formula & space group & system & method & result \\
\hline
Ca3 Pd11 Zn13 Zr1 & R-3m & - & ML-r²SCAN & shear elastic modulus 37.6 GPa \\
K1 S4 Si1 Y1 & P2_1 & - & ML-r2SCAN and r2SCAN+rVV10 & low-frequency dielectric constant 9.1 \\
HgCd2S2Se & Cmc21 & (100) surface, from the bulk band edges & ML-r2SCAN+rVV10 & ionization potential 5.95 eV \\
pentlandite Co9S8 & - & - & ML-r²SCAN & bulk modulus K 113 GPa \\